Read every value below as a machine-learned estimate of what the stated method would give, not as a calculation or measurement. Some random noise has been added.

If you need the E_bind (positive = bound) for neutral defects for the aluminum-ruthenium pair (Al_{Ge}–Ru_{i}) in zinc-blende SiGe (long-range-ordered alloy), surrogate HSE gives 1.46 eV.
Question: For Cu_Ge-B_i in zinc-blende SiGe (F-43m, #216, an ordered alloy), what is the binding energy (isolated defects minus complex) for neutral defects in surrogate HSE? Answer: 3.7 eV.
System: Cu at an interstitial site trapped by a dopant-vacancy complex of composition S3V in diamond cubic Si; functional: surrogate HSE; interstitial detachment energy (cost of moving the added interstitial far from the cluster, all species neutral): 2.20 eV.
Within surrogate HSE, the E_bind (energy cost of separating the pair) for neutral defects for As on Ge's site next to Au on Ge's site in diamond-cubic Ge (Fd-3m) comes to about 1.18 eV.
In the surrogate HSE description of Sn on Si's site next to interstitial Sc in zinc-blende SiGe (F-43m, an ordered alloy), the binding energy E_b for neutral pair from neutral constituents (positive means attraction) is 0.7 eV.
Density functional theory with surrogate HSE puts the association energy (energy cost of separating the pair) for neutral pair from neutral constituents for Y on Si's site next to interstitial Ta in diamond cubic Si (Fd-3m) at about 2.1 eV.
Density functional theory with surrogate HSE puts the complex binding energy (neutral pair from neutral constituents, energy released on pairing) for C on Si's site next to Se on Si's site in zinc-blende SiGe (F-43m, an ordered alloy) at 0.5 eV.
We report the surrogate HSE binding energy (positive means attraction) for neutral defects for the (La$_\text{Ge}$–Fe$_\text{i}$) defect complex in zincblende SiGe (long-range-ordered alloy) as about 2.5 eV.
Surrogate HSE binding energy (positive if they attract) (between neutral defects) for a substitutional Co atom complexed with a substitutional S atom in Si: 2.0 eV.
When a vanadium substitutional next to an As substitutional in diamond-cubic germanium (Fd-3m, No. 227) is treated with surrogate HSE, the binding energy (positive if they attract) (between neutral defects) is 1.0 eV.
Modelling interstitial Cu next to interstitial Zr in zinc-blende SiGe (F-43m, an ordered alloy) with surrogate HSE, one finds that the pair binding energy for neutral defects (isolated defects minus complex) is about 0.9 eV.
With surrogate HSE, the cumulative binding energy for a vacancy decorated with three C and one Ga on adjacent substitutional sites in diamond cubic Si (remark: all defects neutral) is 3.0 eV.
The entry for a pair made of a carbon substitutional and interstitial manganese (C_Ge–Mn_i) in Ge (germanium) records the surrogate HSE binding energy (positive if they attract) (between neutral defects) as 1.86 eV.
The surrogate HSE number for the binding energy (positive if they attract) (between neutral defects) of substitutional Fe next to substitutional S (Fe<sub>Ge</sub>–S<sub>Ge</sub>) in Ge is 2.39 eV.
For the binding energy for neutral pair from neutral constituents (positive means attraction) of Bi on Ge's site next to interstitial C in zinc-blende SiGe (F-43m, an ordered alloy), surrogate HSE yields 0.7 eV.
